Neural-network predictions for known or invented materials.

Calculations on Rb₂KSbBr₆ (space group #14) with ML-DFT-HSE06 yield a predicted band-gap energy of 3.83 eV.

With ML-DFT-r2SCAN, we obtain for YCu₂ on InGaAs₂(001) an interface energy per unit area of -0.98 J/m².